ML-r²SCAN gives a (1 3 0) slab of Nb3SiC [No. 63] a r2SCAN E_ad(CO) of -2.18 eV. ML-r2SCAN+rVV10 predicts that Pb(111) on MoB2(10−14) (rhombohedral MoB2 structure) (remark: this method failed a lab check) has a work of separation of 1.63 J/m².